Neither calculated nor measured, every value below is a machine-learned model's estimate of what the named method would find. Some random noise has been added.

Going by ML-DFT-HSE06, the defect-pair binding energy for ML WSe<sub>2</sub> with an adsorbed hydrogen atom sitting right next to a single manganese adatom (remark: all defects neutral) should be 1.2 eV.
The table lists the ML-r2SCAN+rVV10 work of separation (relaxed separated slabs minus the joined interface, per unit area, with the impurity on its preferred side) for Pb(111) on baddeleyite-type ZrO<sub>2</sub>(-111) with sulfur at an areal density of 12.8 nm^-2 trapped beneath the film (remark: this method failed a lab check: a work of adhesion's change between two substrates) as 0.5 J/m².
[ML-DFT-r2SCAN] The interface segregation energy for nitrogen on a host lattice site at the interface between Pt<sub>3</sub>Pb and Si(001) (remark: an idealized interface) is -1.9 eV.
Modelling the defect formed when a vacancy left by a missing Se atom captures an adsorbed ruthenium atom in ML MoSe<sub>2</sub> with ML-DFT-HSE06, one finds that the association energy (energy released on pairing, with all species neutral) is 3.08 eV.
Using ML-DFT-HSE06, we find that the association energy (neutral pair from neutral constituents, energy cost of separating the pair) for the Hfᵢ–V_Te center in TeZn is 1.74 eV.
Using ML-DFT-HSE06, we find that the binding energy (positive if they attract) (between neutral defects) for the complex formed by magnesium at a substitutional site and gallium at a substitutional site (Mg_Si–Ga_Si) in silicon is 0.4 eV.
